## Zn₂Ir₄ZrCa in P4/mmm, No. 123
ML-DFT-r2SCAN results
absorptive part of the interband relative permittivity at 2 eV: 21.0

## NaBI₄ in Cmcm, No. 63
ML-DFT-HSE06 results
estimated min. direct gap: 3.96 eV

## Hf6PtAs2 in P-62m
ML-DFT-r2SCAN results
reflectivity at 650 nm: 57.6 %

## In₃ScLa₂Sb₂O₁₆ in Pmn2₁, No. 31
ML-DFT-r2SCAN results
stiffness coefficient c66: 48.9 GPa

## MnSr₂Ge₂O₈ in C2/m, No. 12, 300 K
ML-r2SCAN+U results
wave-like tunneling share of κL in percent: 4.6

## Au₂Mg₅Ba in Immm, No. 71
ML-DFT-r2SCAN results
estimated band gap including spin-orbit coupling: 0.00 eV

## ScCaBO₄ in Pnma, No. 62
ML-DFT-HSE06 results
below-bandgap Fresnel reflectance: 0.082

## CaGeSiO₅ in C2/c, No. 15, (110) surface
ML-DFT-r2SCAN results
estimated surface bandgap Eg: 3.43 eV

## AgYSrS₃ in Cmcm, No. 63
ML-r2SCAN+rVV10 results
average speed of sound: 2.41 km s⁻¹

## AgSr₂O₂F in R3̄m, No. 166
ML-r2SCAN shifted to the HSE06 gap results
long-wavelength refractive index: 1.82

## tetragonal PrOBr(001) deposited on cubic Gd₂O₃(110)
ML-r2SCAN+rVV10 results
interfacial dipole: 0.12 eV

## trigonal K₂GeF₆
ML-DFT-r2SCAN results
in-plane (ab) electron effective mass: 0.65 m0